These calculated values have been blurred a little, so none is exact

With approximate HSE06, we obtain for a S_O substitution next to strontium on the hafnium site in monoclinic HfO2 in P21/c (remark: the host may rearrange around Sr_Hf(0)) a binding energy for all-neutral constituents of 3.51 eV.